NiSi₂(110)/monolayer α-In₂Se₃ (tetrahedral In down) junction / ML-r²SCAN+rVV10 / unrelaxed separation energy per unit area: 0.33 J m⁻²
NiSi₂(110)/monolayer h-BN junction / ML-r²SCAN+rVV10 / unrelaxed separation energy per unit area: 0.32 J m⁻²
TiSe₂/monolayer PdSe₂ junction / ML-r²SCAN+rVV10 / unrelaxed separation energy per unit area: 0.28 J m⁻²
RuAl(110)/monolayer GaTe junction / ML-r²SCAN+rVV10 / unrelaxed separation energy per unit area: 1.36 J m⁻²